Estimates, from a fitted model

Columns: ML-estimated lowest direct gap [eV]; ML-estimated atomic volume Ω [Å^3]; ML-estimated formation enthalpy [eV/at.]; ML-estimated Debye temperature [K]
KCu0.9Ag0.1SnSe3 | 1.5 27.5 -0.68 180
Zn2PCl | 3.1 21.6 -0.79 270
Si0.0239As0.0021Ge0.966Pb0.008 | 0.76 22.9 0.00 350
K2Fe3PdN5 | 1.3 15.43 -0.20 330
SrCu3Zr4O12 [Im-3, No. 204] | 2.3 11.52 -2.85 550
Ge0.23Sn0.77S | 1.4 23.8 -0.50 230
Li2Sb3NO7 | 3.8 12.73 -1.56 350
SnO6Si4 | 3.6 15.25 -2.35 410